Surrogate-model predictions

crystal & symmetry & case & method & remark & result \\
\hline
InP & - & Mo_In–Be_In center & surrogate HSE & shallow levels aren't counted & transition level below conduction band (+1/0) 0.59 eV \\
baddeleyite (ZrO2) & - & Cl_O–Be_Zr center & ML-HSE & shallow levels aren't counted & transition level below conduction band (+1/-1) 3.89 eV \\
h-BN & P63/mmc & Sn on B's site next to Ti on B's site & surrogate HSE & shallow levels aren't counted & transition level below conduction band (-1/-2) 0.35 eV \\
zinc-blende GaP & F-43m & Nb on Ga's site next to interstitial Co & ML-HSE & shallow levels aren't counted & transition level below conduction band (+2/+1) 1.66 eV \\